Machine-learning estimates for possibly hypothetical materials (not simulated directly):

[ML-r2SCAN] Co2RuS4 [Fd-3m, #227]: magnon energy bandwidth = 107 meV
[ML-r2SCAN+rVV10] Rb3NaV2Ag6P4Se22 [C2/c]: electron effective mass mn* (density of states) = 5.6 m_e
[ML-DD-r2SCANH with spin-orbit coupling] Ca5Sn2N6 [C2/c, #15]: difference between the lowest direct and fundamental band gaps (E_dir − Eg) in DD-r2SCANH = 0.004 eV
[ML-r2SCAN] Bi3YS6 [R-3, #148]: density = 5.43 g/cm³
[ML-r2SCAN] Sc2AlN3 [P6_3/mmc, #194], at 300 K: wavenumber below which vibrational modes carry 50% of the heat current = 139 1/cm
[ML-r2SCAN] La3IrIn11 [P4/mmm, #123]: maximum plasma energy ħω_p = 4.56 eV
[ML-r2SCAN] Li4Mg2ZrN4 [Pna21], at 300 K: lattice thermal conductivity along the c axis = 5.4 W/m-K
[ML-r2SCAN] Sc3GaCu6Pb2O12 [P-3m1, #164]: sub-bandgap reflectance = 0.175